Calculated results with some random noise added

With approximate HSE06, we obtain for F on O's site next to N on O's site in monoclinic HfO2 (space group P21/c) a binding energy with the Fermi level at mid-gap of 0.33 eV.
Calculations on the O_i-O_i complex in InGaZnO4 (space group P2/m) (an ordered alloy) with approximate HSE06 yield a E_B (neutral) of -0.05 eV.
Calculations on As in interstitial configuration in the -1 charge state in Hf0.5Zr0.5O2 in hafnia's polar orthorhombic form, with Hf and Zr in alternate (001) planes with approximate HSE06 yield a rate-limiting migration barrier (along [0 0 1]) of 1.13 eV.
With approximate HSE06, we obtain for the Ge_Zr-Ti_Zr pair in monoclinic ZrO2 (space group P21/c) (remark: the host may rearrange around Ge_Zr–Ti_Zr(+2)) a binding energy (attraction positive) for Ge_Zr(+1) + Ti_Zr(+1) → Ge_Zr–Ti_Zr(+2) of 0.66 eV.
Calculations on Mg occupying one Al site and an empty Al lattice site on neighbouring sites in θ-Al2O3 with approximate HSE06 (remark: Mg_Al–v_Al(-3) may not be converged; Mg_Al–v_Al can rearrange into a lower defect) yield an energy of the -2/-3 transition above the valence band top of 2.37 eV.
With approximate r2SCAN, we obtain for the +4 state of mobile interstitial Ge in ZrSiO4 (space group I41/amd) (zircon-type) (remark: r2SCAN's barrier changed by +0.51 eV from the smaller supercell to the larger, so it may not be converged in the cell's size) a migration enthalpy (along [0 0 1]) of 0.96 eV.
With approximate HSE06, we obtain for B occupying one Ga site immediately neighbouring Ca occupying one Ga site in wurtzite GaN a pair binding energy (B_Ga(+1) + Ca_Ga(0) → B_Ga–Ca_Ga(+1)) of 1.03 eV.
Calculations on the F_O-Y_Ge complex in quartz-type GeO2 with approximate HSE06 (remark: Y_Ge can rearrange into a lower defect) yield an energy lowering upon pairing, F_O(+1) + Y_Ge(-1) → F_O–Y_Ge(0) of 1.76 eV.
Calculations on B on Si's site next to Si on N's site in β-Si3N4 with approximate HSE06 (remark: B_Si–Si_N(0) can rearrange into a lower defect; B_Si–Si_N can rearrange into a lower defect) yield a thermodynamic +1/0 level above the valence band of 1.79 eV.
Calculations on a defect pair of vanadium on the silicon site and a carbon vacancy in 4H-SiC (space group No. 186) with approximate HSE06 yield a (2+/1+) level relative to the valence band maximum of 0.25 eV.
With approximate HSE06, we obtain for a Be_Ga substitution next to a hydrogen interstitial in beta-Ga2O3 (space group C2/m) a reaction energy gain for Be_Ga(0) + H_i(+1) → Be_Ga–H_i(+1) of 0.38 eV.
With approximate HSE06, we obtain for a single H interstitial paired with the O_S substitutional defect at nearest-neighbour distance in bulk 2H-MoS2 a thermodynamic charge transition level (+1/0) from the valence band of 0.38 eV.
With approximate HSE06, we obtain for the V_W-V_W pair in bulk 2H-WSe2 a binding energy (positive if they attract) (Fermi level at the valence band's top) of 2.46 eV.
With approximate HSE06, we obtain for Al replacing a Si atom paired with an extra, interstitial K atom in α-quartz SiO2 (space group P3221) a neutral complex dissociation energy of 7.64 eV.
With approximate HSE06, we obtain for Cu on Zn's site next to N on O's site in wurtzite ZnO an association energy for Cu_Zn(0) + N_O(+2) → Cu_Zn–N_O(+2) of 1.18 eV.
With approximate HSE06, we obtain for F on O's site next to Si on Hf's site in HfSiO4 (space group I41/amd) (remark: F_O–Si_Hf(-5) can rearrange into a lower defect; some electrons of F_O–Si_Hf(-5) may be the host's own; F_O–Si_Hf(-5) may not be converged; the host may rearrange around F_O(-1)) a charge-conserving binding energy for F_O(-1) + Si_Hf(-2) + 2 e⁻ → F_O–Si_Hf(-5) of -0.6 eV.
Calculations on the O vacancy paired with the O vacancy in MgO (space group Fm-3m) with approximate HSE06 yield an energy lowering upon pairing, v_O(0) + v_O(+1) → v_O–v_O(+1) of 0.03 eV.
Calculations on a complex of Sc occupying one Al site and one O atom in place of a host N atom at nearest-neighbour separation in wurtzite AlN with approximate HSE06 yield an equilibrium binding energy at the valence band's top of 0.48 eV.
Calculations on substitutional Cd on the In sublattice next to S substituting for P in zinc-blende InP (space group F-43m) with approximate HSE06 yield a binding energy for all-neutral constituents of 1.42 eV.
With approximate HSE06, we obtain for the H interstitial next to S substituting for C in C (space group Fd-3m) an association energy for S_C(0) + H_i(-1) → S_C–H_i(-1) of 1.15 eV.
With approximate r2SCAN, we obtain for H atom at an interstitial site carrying total charge -1 in zinc-blende GaAs an energy barrier for diffusion (excluding formation) (in all three dimensions) of 1.66 eV.
With approximate r2SCAN, we obtain for the interstitial Cu atom carrying total charge +1 in orthorhombic YF3 a migration energy (along [0 1 0]) of 0.86 eV.
Calculations on the W interstitial carrying total charge +2 in BN (space group F-43m) (zinc-blende) with approximate r2SCAN yield an activation energy for migration (in all three dimensions) of 2.36 eV.
Calculations on Pt_Co + V_Co complex in fluorite-type CoSi2 with approximate r2SCAN yield a migration enthalpy (in all three dimensions) of 2.82 eV.
With approximate HSE06, we obtain for a single Al atom replacing La immediately neighbouring one Al atom in place of a host La atom in hexagonal La2O3 (remark: some electrons of Al_La–Al_La(-2) may be the host's own) a thermodynamic charge transition level (0/-2) from the valence band of 5.2 eV.